# Learned estimates of DFT results

According to ML-r²SCAN, Fe3AlZn (space group #166) has a formation energy of -0.04 eV/atom.

At the ML-HSE06 + SOC level, Al0.125Ga0.875As/GaAs on GaAs(110) (remark: this method failed a lab check) shows a hole barrier from the first layer into the second of -0.07 eV.